Surrogate-model predictions

| Compound | Theory | Remark | Work of separation [J m-2] |
|---|---|---|---|
| Fm-3m PrH2(111) on Pm-3m KZnF3(100) | ML-predicted r²SCAN+rVV10 | this method failed a lab check: work of separation | 1.12 |